Estimated by a model fitted to DFT

Calculations on Si on O's site next to interstitial Li in theta-Al2O3 [C2/m] with estimated HSE06 yield a binding energy for Si_O(+4) + Li_i(+1) → Si_O–Li_i(+5) of -1.43 eV.

Calculations on an interstitial K atom adjacent to the Sn-on-Si substitution in quartz (SiO2) [P3221] with ML-HSE06 yield an equilibrium binding energy at the conduction band's bottom of 1.86 eV.

Calculations on a complex of Cl in place of one C atom and Sn on the C site in diamond with ML-predicted HSE06 yield an energy released by the reaction Cl_C(+3) + Sn_C(0) → Cl_C–Sn_C(+3) of 0.03 eV.

With ML-HSE06, we obtain for the S_C-Mn_i complex in zinc-blende SiC an equilibrium binding energy at the conduction band's bottom of 0.25 eV.

Calculations on F replacing an O atom paired with a Nb atom occupying a Si site in hafnon (HfSiO4) with surrogate HSE06 yield a binding energy evaluated at mid-gap of -0.2 eV.

With ML-HSE06, we obtain for the first-neighbour pair formed by Sn at a site normally held by Al and Sc occupying one Al site in wurtzite AlN [P63mc] a binding energy of the complex formed via Sc_Al(0) + Sn_Al(-1) → Sc_Al–Sn_Al(-1) of 0.31 eV.

Calculations on a single Cl interstitial adjacent to S occupying one Ge site in germanium with estimated HSE06 yield a stabilization energy of the pair in S_Ge(0) + Cl_i(0) → S_Ge–Cl_i(0) of 1.64 eV.

Calculations on In on Si's site next to Zn on Si's site in diamond cubic Si with surrogate HSE06 yield a E_B (neutral) of 1.47 eV.

With ML-estimated HSE06, we obtain for Mg on Si's site next to Ta on Si's site in sinoite (Si2N2O) a binding energy of the -2 complex of 0.37 eV.

With ML-HSE06, we obtain for Fe on Ga's site next to Si on O's site in monoclinic Ga2O3 a binding energy of the +5 complex of 0.66 eV.

With ML-estimated HSE06, we obtain for the N_O-Ni_i complex in HfO2 [Pca21] a complex binding energy for total charge -1 of 0.44 eV.

With ML-predicted HSE06, we obtain for one K atom in an interstitial position and the In_Zr substitutional defect side by side in baddeleyite (ZrO2) a binding energy (positive if they attract) (In_Zr(0) + K_i(+1) → In_Zr–K_i(+1)) of 0.31 eV.